ML estimates for known or invented materials

ML-DFT-r2SCAN predicts that an amorphous SiO₂/HfO₂ gate stack with 3.6×10¹⁴ cations/cm² in its WO_x dipole layer (remark: a learned potential made the glass; this method failed a lab check; the HfO2 is largely crystalline) has a V_th shift of -0.222 V. ML-DFT-r2SCAN predicts that amorphous SiO2/HfO2 with an oxide layer of 50% Tm and 50% Gd (remark: a learned potential made the glass; this method failed a lab check; the HfO2 is largely crystalline) has a V_th shift of -0.346 V. ML-DFT-r2SCAN predicts that amorphous SiO2/HfO2 with an oxide layer of 75% Ra and 25% Pr (remark: a learned potential made the glass; this method failed a lab check; the HfO2 is largely crystalline) has a V_th shift of -1.014 V. ML-DFT-r2SCAN predicts that amorphous SiO2/HfO2 with an oxide layer of 50% Na and 50% Nb (remark: a learned potential made the glass; this method failed a lab check; the HfO2 is largely crystalline) has a V_th shift of -1.029 V. ML-DFT-r2SCAN predicts that an amorphous SiO₂/HfO₂ gate stack with NdO_x dipole layer (remark: a learned potential made the glass; this method failed a lab check; the HfO2 is largely crystalline) has a V_th shift of -0.574 V. ML-DFT-r2SCAN gives an amorphous SiO₂–HfO₂ dielectric stack incorporating a layer of Be–Nb–O with cation fractions of 50% Be and 50% Nb (remark: a learned potential made the glass; this method failed a lab check; the HfO2 is largely crystalline) a V_th shift of -0.029 V. ML-DFT-r2SCAN gives an amorphous SiO₂–HfO₂ dielectric stack incorporating a layer of B–Gd–O with cation fractions of 75% B and 25% Gd (remark: a learned potential made the glass; this method failed a lab check; the HfO2 is largely crystalline) a V_th shift of -0.263 V. ML-DFT-r2SCAN gives an amorphous SiO₂–HfO₂ dielectric stack incorporating a layer of Mo–Ca–O with cation fractions of 75% Mo and 25% Ca (remark: a learned potential made the glass; this method failed a lab check; the HfO2 is largely crystalline) a V_th shift of -0.419 V. ML-DFT-r2SCAN predicts that amorphous SiO2/HfO2 with an oxide layer of 75% Lu and 25% Ga (remark: a learned potential made the glass; this method failed a lab check; the HfO2 is largely crystalline) has a V_th shift of -0.171 V. ML-DFT-r2SCAN gives amorphous SiO2/HfO2 with an oxide layer of 50% Ta and 50% W, at 3.6×10¹⁴ cations/cm² (remark: a learned potential made the glass; this method failed a lab check; the HfO2 is largely crystalline) a V_th shift of -0.231 V. ML-DFT-r2SCAN predicts that amorphous SiO2/HfO2 with an oxide layer of 50% Hg and 50% W (remark: a learned potential made the glass; this method failed a lab check; the HfO2 is largely crystalline) has a V_th shift of -0.659 V. ML-DFT-r2SCAN gives amorphous SiO2/HfO2 with an oxide layer of Sr, at 3.6×10¹⁴ cations/cm² (remark: a learned potential made the glass; this method failed a lab check; the HfO2 is largely crystalline) a V_th shift of -1.148 V.